# Approximate values from a learned model (not calculations)

[ML-r²SCAN+rVV10] single-layer Sb₂Te₃ on an Os(0001) electrode: unrelaxed W_sep = 2.02 J m-2
[ML-HSE06 hybrid DFT] ScGa₂Te₃ (No. 12), bromine substitutional on tellurium (Br_Te) (remark: further charges may be stable): trap level E_t − E_v (+1/0) = 1.07 eV
[ML-r2SCAN meta-GGA] Y6Mg5GaCuIr (Pm): estimated electronic band gap = 0.00 eV
[ML-r2SCAN meta-GGA] CsSb(AsO₄)₂(0001) surface (No. 147): ionization potential = 6.10 eV
[ML-HSE06+SOC] Si0.09375Ge0.90625/In0.25Ga0.75As0.25P0.75 on GaAs(001) (remark: this method failed a lab check): valence band offset E_v(Si₀.₀₉₃₇₅Ge₀.₉₀₆₂₅) − E_v(In₀.₂₅Ga₀.₇₅As₀.₂₅P₀.₇₅) = 0.77 eV
[ML-r²SCAN with HSE06 band edges] Mg₂(Te₂O₅)(TeO₃) (No. 2), fluorine substitutional on oxygen (F_O) (remark: further charges may be stable): trap level E_t − E_v (+1/0) = 2.87 eV
[ML-r2SCAN meta-GGA] TaMo₂B₂ (No. 127), single Mo ↔ Ta site swap, charge: 0: defect formation energy E_form of a closely spaced antisite pair = -0.05 eV
[ML-r²SCAN+rVV10 with HSE06 band edges] CaF2-type NiSi₂(111) on a tetragonal Zr₃GeO₈(101) substrate (remark: this method failed a lab check): n-type Schottky barrier height = 1.50 eV
[ML-HSE06+D3] SnZn₂(TeH)Te₂Cl (No. 11): formation energy = -0.47 eV per atom
[ML-r²SCAN+rVV10] Si₂PON (No. 8): estimated electronic band gap = 3.34 eV
[ML-r2SCAN meta-GGA] NbRhPt₂ (No. 123): plasma energy ħω_p = 3.19 eV
[ML-r2SCAN meta-GGA] YAl11Zn3Fe2 (Cmcm): formation energy = -0.20 eV per atom